Estimates, from a fitted model

# ML-estimated highest phonon frequency [cm⁻¹]; ML-estimated shear modulus [GPa]
NiS1.71Se0.29 460, 52
AlInSiO 590, 40.1
YTa3Mn6Cd2O17 760, 62
RbSr2Ru2F13 650, 19.3
TlSi2 410, 25.9
BiSr2O2(AsO4) (Cmcm, no. 63) 820, 30.2
Al2CoS4 470, 35.9
K2LiTaO4 860, 19.4
Sr3Os2O10 (C2/m, no. 12) 830, 36.3
Ca0.1Nb0.9P0.95 430, 104
Rb2PtBr6 240, 7.0
Mn2Cu2Se2OF2 490, 25.5
Na3Ti2V5O16 930, 43.9
Sr2AgScO4 620, 46.4
CoCu2TeSe4 250, 21.8
Ca2VFeSiO8 990, 46.1